{"formula": "LaMg on top of amorphous HfSiO4", "xc": "ML-DFT (r2SCAN)", "remark": "a learned potential made the glass; this method failed a lab check", "effective gate work function φm,eff [eV]": 3.66}
{"formula": "NdSbO4", "sg": "P21/c", "case": "Mg on Nd's site", "xc": "ML-r2SCAN with HSE06 band edges", "remark": "further charges may be stable; 4f levels left out", "(0/1-) thermodynamic transition level above the valence band edge [eV]": 1.29}
{"formula": "Zr6Mn2Fe4C9", "sg": "P-6m2, no. 187", "xc": "ML-r2SCAN, quasi-harmonic to first order", "mean linear thermal expansion coefficient at 300 K from r2SCAN [ppm/°C]": 6.6}
{"formula": "Bi2SF4", "sg": "P42/mnm, no. 136", "xc": "ML-DFT (r2SCAN)", "ε_elec from r2SCAN": 5.86}
{"formula": "Bi3SbRuPb", "sg": "P2/c, no. 13", "case": "lead diffusing interstitially, ion charge: 2, path: the easiest", "xc": "ML-r2SCAN on a learned potential's paths", "barrier height for migration [eV]": 0.35}
{"formula": "Pt3Tl on amorphous Al2O3 with 7 O/nm² between them", "xc": "ML-DFT (r2SCAN)", "remark": "a learned potential made the glass; this method failed a lab check", "effective gate work function φm,eff [eV]": 6.05}
{"formula": "HfRhGe", "sg": "P-62m, no. 189", "case": "(11-21) face", "xc": "ML-RPBE", "adsorption energy of atomic hydrogen at the GGA-RPBE level [eV]": -0.66}
{"formula": "amorphous La0.48Ti0.41Si0.11O0.97N0.52", "xc": "ML-r2SCAN with HSE06's shift", "remark": "a learned potential made the glass; this method failed a lab check", "predicted Eg (Tauc) [eV]": 3.42}